Throughout this document, values are a machine-learned model's estimates of what the named functional would produce, not calculations or measurements. Some random noise has been added.

For the Sb-on-Si substitution in the interfacial region of Nb3Ge/Si(001) (remark: an idealized interface), the interfacial dopant segregation energy at the ML-estimated r2SCAN level of theory is -1.1 eV.
Question: For an extra vanadium atom between lattice sites immediately neighbouring Te substituting for O in hexagonal La2O3, what is the defect-pair binding energy (all species neutral, positive for attraction) in ML-estimated HSE06? Answer: 0.60 eV.
The defect-pair binding energy (all species neutral, positive for attraction) for Ni occupying one Si site directly beside an extra Al atom between lattice sites in Si (Fd-3m), according to ML-estimated HSE06, is 2.61 eV.
For the association energy (energy released on pairing, with all species neutral) of germanium with Zn on the Ge sublattice sitting right next to Ni at an interstitial site, ML-estimated HSE06 yields 1.33 eV.
The ML-estimated HSE06 functional places the pair binding energy for a single Sc atom replacing Ge directly beside interstitial Fe in SiGe (F-43m) (remark: all defects neutral) at 1.8 eV.
In this work, the relaxed work of separation (cost per unit area of detaching the film, with the impurity on the more favourable face) for an overlayer of Tl(0001) on lithium metasilicate-type Li2SiO3(100) with Mg at 2.0 atoms per nm² at the buried interface (remark: this method failed a lab check: a work of adhesion's change between two substrates) at the ML-estimated r2SCAN+rVV10 level is about 0.69 J/m2.
The table lists the ML-estimated r2SCAN interfacial work of separation for an interface holding 1.0e15 atoms/cm² of O between Au(001) and rutile-type IrO2(101) (remark: not checked against measurements) as 0.8 J/m2.
The ML-estimated r2SCAN data give the relaxed work of separation (cost per unit area of detaching the film, with the impurity on the more favourable face) for Ni(001) on tetragonal zirconia-type ZrO2(101) with F at 4.4 atoms per nm² between them (remark: not checked against measurements) as 0.80 J/m2.
The binding energy (cost of moving the two defects far apart, all species neutral) obtained with ML-estimated HSE06 for the nearest-neighbour pair of a vacancy on the O sublattice and Bi at a site normally held by Ti in anatase TiO2 is 2.3 eV.
System: a complex of vanadium substituting for Si and a single Si vacancy at nearest-neighbour separation in SiGe, ordered as zinc blende (the real alloy is random); functional: ML-estimated HSE06; binding energy (drop in energy from two distant neutral defects to one neutral pair): about 2.5 eV.
Estimated pair binding energy (neutral charge states, negative if unbound) for cuprite Cu2O with one Li atom in place of a host Cu atom sitting right next to the Li interstitial (ML-estimated HSE06): 1.38 eV.
Evaluating the neutral-pair binding energy (positive when the pair is more stable than its separate neutral parts) for substitutional Pt on the Cu site as a nearest neighbour of an interstitial Nb atom in Cu2O with ML-estimated HSE06 gives 1.2 eV.
The ML-estimated r2SCAN number for the segregation energy (dopant energy at the best interface site minus that inside the semiconductor) of the Fe_i defect at the boundary between Ge(110) and a film of Yb (remark: an idealized interface) is about -2.6 eV.
The entry for interstitial Au located at the SiGe(001)/LaSi2 boundary (remark: an idealized interface) records the ML-estimated r2SCAN segregation energy (dopant energy at the best interface site minus that inside the semiconductor) as -3.5 eV.
